ML-hybrid DFT (HSE06) predicts that BaHfSeS2 in P212121 has a predicted bandgap energy of 1.63 eV.
ML-r2SCAN+rVV10 predicts that Rb3KCu2Sb2 in Pm has a shear elastic modulus of 8.4 GPa.
ML-r2SCAN with HSE06 band edges gives the PdZn/6H-SiC(000-1) interface (remark: this method failed a lab check) an n-type SBH of 1.08 eV.
ML-DFT (r2SCAN) gives Pt and Ba on each other's sites in BaPt5Sn2 in Immm (charge: 0) a defect formation energy E_form of a closely spaced antisite pair of 4.03 eV.
ML-r2SCAN+rVV10 gives amorphous yttrium-cobalt (67 at.% Y and 33 at.% Co, mass density 2.547 g cm⁻³) (remark: a learned potential made the glass) a Young's modulus (Y) of 58 GPa.
ML-DFT (r2SCAN) gives Se solute in hcp Co at 900 K a grain-boundary segregation free energy ΔG_seg of -0.69 eV.
ML-r2SCAN+rVV10 with HSE06 band edges predicts that the AuAl2(111)–WSe2 monolayer interface (remark: this method failed a lab check) has an n-type SBH of 0.73 eV.
ML-r2SCAN+rVV10 with HSE06 band edges gives Fm-3m Al(100) on I4/mmm Ba2HfS4(001), fit 2 (remark: this method failed a lab check) an n-type SBH of -0.59 eV.
ML-hybrid DFT (HSE06) predicts that MgCl6 in P-1 has a predicted bandgap energy of 3.55 eV.
ML-DFT (r2SCAN) predicts that RbNaGe2O3(0001) in R-3m has an E_vac − E_VBM of 2.60 eV.
ML-HSE06+SOC gives the Ge/Se0.875Si0.125 heterojunction on InAs(110) (remark: this method failed a lab check) a conduction-band offset (Se0.875Si0.125 minus Ge) of 0.35 eV.
ML-DFT (r2SCAN) predicts that the PdIn/AlP(110) interface has an interface energy E_int of 1.00 J/m^2.